A fitted model's guesses for materials that may not exist.

## LaMg2Sb (space group Pnma)
ML-r2SCAN results
states at Fermi level with spin-orbit coupling: 0.331 per eV per atom

## orthorhombic CaGe5Zn6 (space group Immm)
ML-r2SCAN results
absorption of a small sphere in water (700 to 1350 nm): 3.94 μm²/μm³